Properties predicted by machine learning for real and hypothetical materials (not calculations):

[ML-r²SCAN with HSE06's shift] non-crystalline K15.5Si15.5B12.1O56.9 (remark: a learned potential made the glass; this method failed a lab check): estimated optical gap E_opt from Tauc extrapolation = 6.25 eV
[ML-r²SCAN with HSE06's shift] non-crystalline La24.7B7.8Si3.9Al2.7O60.8 (remark: a learned potential made the glass; this method failed a lab check): estimated optical gap E_opt from Tauc extrapolation = 5.64 eV
[ML-r²SCAN with HSE06's shift] non-crystalline Si–B–O–N (33.2 at.% Si, 4.1 at.% B, 42.6 at.% O and 20 at.% N) (remark: a learned potential made the glass; this method failed a lab check): estimated optical gap E_opt from Tauc extrapolation = 5.42 eV
[ML-r²SCAN with HSE06's shift] non-crystalline Al22.4Sr11Si7.3O59.3 (remark: a learned potential made the glass; this method failed a lab check): estimated optical gap E_opt from Tauc extrapolation = 5.66 eV